# Neural-network predictions for possibly hypothetical materials (not calculations)

amorphous Ta56La19Hf13Nb12 oxide
functional: ML-r2SCAN+rVV10
remark: a learned potential made the glass
mean bond length ⟨d⟩: 2.117 angstrom

glassy Mg0.55Hf0.33Ba0.12O1.03N0.2
functional: ML-r2SCAN+rVV10
remark: a learned potential made the glass
mean bond length ⟨d⟩: 2.188 angstrom

a-La51Ta49 (at.%)
functional: ML-r2SCAN
remark: a learned potential made the glass
mean bond length ⟨d⟩: 3.334 angstrom

glassy In2O3–MgO–GeO2 (47.1 mol% In2O3, 47.1 mol% MgO, 5.9 mol% GeO2)
functional: ML-r2SCAN+rVV10
remark: a learned potential made the glass
mean bond length ⟨d⟩: 2.107 angstrom

glassy SiO2–B2O3–La2O3 (82.4 mol% SiO2, 9.4 mol% B2O3, 8.2 mol% La2O3)
functional: ML-r2SCAN+rVV10
remark: a learned potential made the glass
mean bond length ⟨d⟩: 1.782 angstrom

glassy Si41As59 (at.%)
functional: ML-r2SCAN+rVV10
remark: a learned potential made the glass
mean bond length ⟨d⟩: 2.389 angstrom

glassy Si0.9Zr0.07B0.03O1.7N0.19
functional: ML-r2SCAN+rVV10
remark: a learned potential made the glass
mean bond length ⟨d⟩: 1.660 angstrom

glassy TeO2–BaO–WO3 (66 mol% TeO2, 30 mol% BaO, 4 mol% WO3)
functional: ML-r2SCAN+rVV10
remark: a learned potential made the glass
mean bond length ⟨d⟩: 2.360 angstrom

glassy HfO2–SiO2–Al2O3–ZrO2 (35.6 mol% HfO2, 33.3 mol% SiO2, 14.9 mol% Al2O3, 16.1 mol% ZrO2)
functional: ML-r2SCAN+rVV10
remark: a learned potential made the glass
mean bond length ⟨d⟩: 1.930 angstrom

glassy Co64Pb17N8H11 (at.%, ρ = 3.048 g/cm³)
functional: ML-r2SCAN+rVV10
remark: a learned potential made the glass
mean bond length ⟨d⟩: 2.224 angstrom

glassy Bi2O3–La2O3–Y2O3–P2O5 (46 mol% Bi2O3, 30 mol% La2O3, 17 mol% Y2O3, 7 mol% P2O5)
functional: ML-r2SCAN+rVV10
remark: a learned potential made the glass
mean bond length ⟨d⟩: 2.310 angstrom

glassy Si0.55Al0.28B0.17O1.65N0.09
functional: ML-r2SCAN+rVV10
remark: a learned potential made the glass
mean bond length ⟨d⟩: 1.638 angstrom

amorphous Y63Zr37 oxynitride with 8% N
functional: ML-r2SCAN+rVV10
remark: a learned potential made the glass
mean bond length ⟨d⟩: 2.238 angstrom

glassy Ge23Te21S56 (at.%)
functional: ML-r2SCAN+rVV10
remark: a learned potential made the glass
mean bond length ⟨d⟩: 2.321 angstrom

glassy La2O3–Al2O3–ZrO2 (48.2 mol% La2O3, 30.4 mol% Al2O3, 21.4 mol% ZrO2)
functional: ML-r2SCAN+rVV10
remark: a learned potential made the glass
mean bond length ⟨d⟩: 2.275 angstrom

glassy In2O3–SnO2–MgO (44.9 mol% In2O3, 30.4 mol% SnO2, 24.6 mol% MgO)
functional: ML-r2SCAN+rVV10
remark: a learned potential made the glass
mean bond length ⟨d⟩: 2.122 angstrom

amorphous Si95Zr5 oxynitride with 50% N
functional: ML-r2SCAN+rVV10
remark: a learned potential made the glass
mean bond length ⟨d⟩: 1.722 angstrom

amorphous Zn76Si14In10 oxide
functional: ML-r2SCAN+rVV10
remark: a learned potential made the glass
mean bond length ⟨d⟩: 1.957 angstrom

a-Ni90Al6P4 (at.%)
functional: ML-r2SCAN
remark: a learned potential made the glass
mean bond length ⟨d⟩: 2.473 angstrom

glassy SiO2–La2O3–Al2O3 (66.7 mol% SiO2, 23.3 mol% La2O3, 10 mol% Al2O3)
functional: ML-r2SCAN+rVV10
remark: a learned potential made the glass
mean bond length ⟨d⟩: 2.085 angstrom

amorphous Sb26In9Se65
functional: ML-r2SCAN+rVV10
remark: a learned potential made the glass
mean bond length ⟨d⟩: 2.650 angstrom

amorphous Pt57Ca26Mg17 oxynitride with 17% N
functional: ML-r2SCAN+rVV10
remark: a learned potential made the glass
mean bond length ⟨d⟩: 2.231 angstrom

glassy GeO2–HfO2–ZnO (46 mol% GeO2, 30 mol% HfO2, 24 mol% ZnO)
functional: ML-r2SCAN+rVV10
remark: a learned potential made the glass
mean bond length ⟨d⟩: 1.956 angstrom

glassy ZrO2–TiO2–La2O3 (49.2 mol% ZrO2, 46.1 mol% TiO2, 4.7 mol% La2O3)
functional: ML-r2SCAN+rVV10
remark: a learned potential made the glass
mean bond length ⟨d⟩: 2.105 angstrom